GeH3Cl [Cmc21] was studied in ML-r2SCAN+rVV10, where its E_form equals -0.3 eV/atom.
Rb2AgAlSb2 [Ibam] was studied in ML-hybrid DFT (HSE06), where its estimated energy band gap equals 0.9 eV.
Within ML-r2SCAN+rVV10 with HSE06 band edges, SiO2 (100) [P41212] with a tetragonal NbAs (001) overlayer (remark: this method failed a lab check) is found to have an n-type Schottky barrier of 2.9 eV.
Within ML-DFT (r2SCAN), LaZr2N2 [P4/mcc] is found to have a shear modulus of elasticity of 78 GPa.